Estimated by a model fitted to DFT

monoclinic ZrO2 (P2_1/c), In–Mg complex (In_Zr–Mg_Zr) by ML-estimated HSE06 => binding energy Eb (positive means attraction) for In_Zr^{-1} + Mg_Zr^{+1} -> (In_Zr–Mg_Zr)^{0} 0.82 eV